Surrogate-model predictions

{"formula": "In(101)/ZrTe(10-11) interface", "xc": "surrogate r²SCAN+rVV10", "work of separation per unit area [J/m^2]": 1.72}
{"formula": "NaHoS2(10-14)/trigonal SiO2(10-10) interface", "xc": "surrogate r²SCAN+rVV10", "work of separation per unit area [J/m^2]": 1.47}
{"formula": "TaGe2(0001)/WSe2(0001) interface", "xc": "surrogate r²SCAN+rVV10", "remark": "this method failed a lab check: work of separation", "work of separation per unit area [J/m^2]": 0.6}
{"formula": "Sn(100)/Ba2MgWO6(111) interface", "xc": "surrogate r²SCAN+rVV10", "remark": "this method failed a lab check: work of separation", "work of separation per unit area [J/m^2]": 0.8}
{"formula": "V3Si(100)/V2GaC(0001) interface", "xc": "surrogate r²SCAN+rVV10", "work of separation per unit area [J/m^2]": 4.95}
{"formula": "ZnO(10-10)/Ca4Sb2O(001) interface", "xc": "surrogate r²SCAN+rVV10", "work of separation per unit area [J/m^2]": 1.23}
{"formula": "ThRh3(100)/InAs(100) interface", "xc": "surrogate r²SCAN+rVV10", "remark": "this method failed a lab check: work of separation", "work of separation per unit area [J/m^2]": 3.9}
{"formula": "Fd-3m LuIr2(110) on F-43m AlP(110)", "xc": "surrogate r²SCAN+rVV10", "remark": "this method failed a lab check: work of separation", "work of separation per unit area [J/m^2]": 3.18}
{"formula": "Y2C3(100)/ThP(100) interface", "xc": "surrogate r²SCAN+rVV10", "work of separation per unit area [J/m^2]": 1.43}
{"formula": "Ho(0001)/FeSn(0001) interface", "xc": "surrogate r²SCAN+rVV10", "work of separation per unit area [J/m^2]": 3.22}
{"formula": "Ga(100)/SrAg5(10-10) interface", "xc": "surrogate r²SCAN+rVV10", "work of separation per unit area [J/m^2]": 1.66}
{"formula": "LaSe(100)/AlN(10-10) interface", "xc": "surrogate r²SCAN+rVV10", "remark": "this method failed a lab check: work of separation", "work of separation per unit area [J/m^2]": 1.2}